Within ML-r2SCAN+rVV10, ordered Sr4Bi3Sb3Se6.5S0.5 in I-4, No. 82 is found to have a B0 of 40.5 GPa.
GaZnLiAs2 in P-4m2, No. 115 was studied in ML-DFT (r2SCAN), where its B0 equals 63 GPa.
Within ML-r2SCAN+U, Co15Ni13Mn2O32H2 in Cm, No. 8 is found to have a B0 of 187 GPa.
Within ML-DFT (r2SCAN), Mg4Ni7As6 in Im-3m is found to have a B0 of 123 GPa.
Within ML-DFT (r2SCAN), ZnSn4La2O3 in P-4m2, No. 115 is found to have a B0 of 68 GPa.
Within ML-DFT (r2SCAN), Sr4Th3UN8 in R-3m is found to have a B0 of 123 GPa.
Within ML-DFT (r2SCAN), Ni7Co2Lu5Yb3B8 in P4mm, No. 99 is found to have a B0 of 123 GPa.
Within ML-DFT (r2SCAN), In6LaBa5 in Immm, No. 71 is found to have a B0 of 27.6 GPa.